These calculated values have been blurred a little, so none is exact

monoclinic HfO<sub>2</sub> in P2<sub>1</sub>/c, defect pair of a lanthanum-for-hafnium substitution and a scandium-for-hafnium substitution | approximate HSE06 (remark: the host may rearrange around La_Hf–Sc_Hf(0)) | binding energy (positive = bound) for neutral pair from neutral constituents: 1.86 eV